Learned estimates of DFT results for possibly hypothetical materials:

orthorhombic Cs$_2$Li$_3$InO$_4$ (Ibam) by ML-r²SCAN → ε(0) 11
monoclinic Lu$_2$MgBi$_4$HfO$_{12}$ (Pm) by ML-HSE06 → ε(0) 32
monoclinic Ba$_3$Ra$_3$Mn$_2$Te$_8$ (Cc) by ML-r²SCAN and r²SCAN+rVV10 → ε(0) 12
HgCdSe2 (I-42d) by ML-r²SCAN and r²SCAN+rVV10 → ε(0) 16
monoclinic disodium disilicate (P2$_1$/c) by ML-r²SCAN → ε(0) 5.2
RbLaS₂ (P2₁/m) by ML-r²SCAN and r²SCAN+rVV10 → ε(0) 11
Tl2Mo3O12 (C2/c) by ML-r²SCAN → ε(0) 14
tetragonal BaCr$_2$SnO$_6$ (I4$_1$/amd) by ML-r²SCAN+U and HSE06 → ε(0) 12
triclinic As$_2$Se$_2$S (P$\bar{1}$) by ML-r²SCAN and r²SCAN+rVV10 → ε(0) 10
SrVO2(AsO4) (I-4m2) by ML-r²SCAN → ε(0) 10
triclinic Ca$_3$Ag$_4$I$_{10}$ (P$\bar{1}$) by ML-r²SCAN → ε(0) 8
trigonal ScTi$_8$Bi$_3$O$_{22}$ (P$\bar{3}$m1) by ML-r²SCAN → ε(0) 99